ML-r2SCAN+rVV10 gives Ag2BiTe7Ru3 [C222, orthorhombic] an α_s (opaque sample) of 53.1 %.